# Learned estimates of DFT results for real and hypothetical materials (not first-principles results)

Task: estimate the ML-DFT-r2SCAN result for CaTiZrIr2 (No. 119).
Answer: product of electrical resistivity ρ and carrier mean free path λ 16 ×10⁻¹⁶ Ω m²

Task: estimate the ML-DFT-r2SCAN result for LaNi2Al5 (No. 71).
Answer: ε2 at 1.5 eV excluding the intraband (Drude) term 21